Surrogate-model predictions

titanium(101̄1) on ZrW₂(110) by ML-predicted r²SCAN+rVV10 -> interfacial work of separation 5.1 J/m^2
Pm-3m ErMg(110) on P63mc AlN(10-10) by ML-predicted r²SCAN+rVV10 (remark: this method failed a lab check: work of separation) -> interfacial work of separation 2.4 J/m^2
Pm-3m AuZn(100) on Cmcm BaPdS2(010) by ML-predicted r²SCAN+rVV10 (remark: this method failed a lab check: work of separation) -> interfacial work of separation 1.1 J/m^2
indium niobate (110) on cubic cadmium sulfide (110) by ML-predicted r²SCAN+rVV10 -> interfacial work of separation 0.6 J/m^2
ErMg(100) on zirconium pentatelluride (010) by ML-predicted r²SCAN+rVV10 -> interfacial work of separation 2.3 J/m^2
TbZn(111) on Pd₃Sn(111) by ML-predicted r²SCAN+rVV10 -> interfacial work of separation 3 J/m^2
gold(100) on scandium monotelluride (101̄1) by ML-predicted r²SCAN+rVV10 -> interfacial work of separation 2.6 J/m^2
I4/m Nb5Se4(100) on R3m Sb2TeSe2(0001) by ML-predicted r²SCAN+rVV10 (remark: this method failed a lab check: work of separation) -> interfacial work of separation 0.2 J/m^2